Properties predicted by machine learning for possibly hypothetical materials (not calculations)

## GdB6 on c-BN(110)
ML-r²SCAN with HSE06 band edges results
remark: this method failed a lab check; 4f levels left out
hole barrier height: 3.5 eV

## Hf/3C-SiC(001) stack
ML-r²SCAN with HSE06 band edges results
remark: this method failed a lab check
hole barrier height: 1.9 eV

## PdAs2 on diamond(111)
ML-r²SCAN with HSE06 band edges results
remark: this method failed a lab check
hole barrier height: 1.2 eV

## Hf₅Si₃/Si(110) stack, with interfacial Pt
ML-r²SCAN with HSE06 band edges results
remark: this method failed a lab check
hole barrier height: 0.6 eV

## ZrVSi/Ge(110) stack
ML-r²SCAN with HSE06 band edges results
remark: this method failed a lab check
hole barrier height: 0.1 eV

## ZrZn2 on BAs(001)
ML-r²SCAN with HSE06 band edges results
remark: this method failed a lab check
hole barrier height: 0.6 eV

## IrGe/GaN(000-1) stack
ML-r²SCAN with HSE06 band edges results
remark: this method failed a lab check
hole barrier height: 2.1 eV

## LaZn/Si(110) stack
ML-r²SCAN with HSE06 band edges results
remark: this method failed a lab check
hole barrier height: 0.7 eV

## CrB₂/Ge(001) stack
ML-r²SCAN with HSE06 band edges results
remark: this method failed a lab check
hole barrier height: 0.0 eV

## YZn/Si(001) stack
ML-r²SCAN with HSE06 band edges results
remark: this method failed a lab check
hole barrier height: 1.0 eV

## TaV₂/Ge(001) stack
ML-r²SCAN with HSE06 band edges results
remark: this method failed a lab check
hole barrier height: 0.1 eV

## Ti₂AlC/AlGaN₂(10-10) stack
ML-r²SCAN with HSE06 band edges results
remark: this method failed a lab check
hole barrier height: 2.6 eV

## CrGe/Si(111) stack, with interfacial H
ML-r²SCAN with HSE06 band edges results
remark: this method failed a lab check
hole barrier height: 0.7 eV

## CuAl/CdZnTe₂(001) stack
ML-r²SCAN with HSE06 band edges results
remark: this method failed a lab check
hole barrier height: 0.9 eV

## Sc3CoC4 on GaN(0001)
ML-r²SCAN with HSE06 band edges results
remark: this method failed a lab check
hole barrier height: 2.3 eV

## ZrNi₃/GaP(001) stack
ML-r²SCAN with HSE06 band edges results
remark: this method failed a lab check
hole barrier height: 1.2 eV